Please note that all values here are machine-learned estimates of the indicated method's results, not actual calculations or measurements. Some random noise has been added.

The surrogate r2SCAN+rVV10 work of separation (relaxed, with the impurity staying on whichever surface gives the lower energy) for the Nb(110)/Ti-terminated Ti2AlN(0001) (211 MAX type) interface with B at a coverage of 1.00 ML (remark: this method has passed no lab check, and failed one on pairs that react) is 5.81 J/m2.
The surrogate r2SCAN+rVV10 data give the film-substrate work of separation (including relaxation, with the impurity remaining on the surface where it is more stable) for Re(0001)/Pb-terminated PbTiO3(100) (tetragonal perovskite type) with 6.9e14 Mg atoms per square centimetre between film and substrate (remark: this method failed a lab check: a work of adhesion's change between two substrates) as 1.9 J/m2.
Entry for a single Li interstitial at the junction of Y2O3 and Si(001) (remark: an idealized interface; a learned potential made the glass): surrogate r2SCAN meta-GGA interfacial segregation energy = -1.5 eV.
In the case of the Co(0001)/Al-terminated LiAlO2(101) (γ-LiAlO2 type) boundary decorated with 7.2e14 atoms/cm² of N (remark: this method failed a lab check: a work of adhesion's change between two substrates), the interfacial work of separation (both surfaces relaxed, impurity retained by the one that binds it more strongly) from surrogate r2SCAN+rVV10 is 1.13 J/m2.
In the case of a vacancy of O next to interstitial Mo in Si2N2O (Cmc21), the binding energy (positive if they attract) (between neutral defects) from surrogate HSE06 hybrid DFT is 3.18 eV.
When substitutional Pd neighboring Sc in an interstitial position in diamond cubic Si is treated with surrogate HSE06 hybrid DFT, the binding energy for neutral defects (energy released on pairing) is about 1.8 eV.
Note that the surrogate r2SCAN meta-GGA interfacial segregation energy for an interface between AlO1.29N0.14 and Si(001) containing a single Pd interstitial (remark: an idealized interface; a learned potential made the glass) is -0.7 eV.
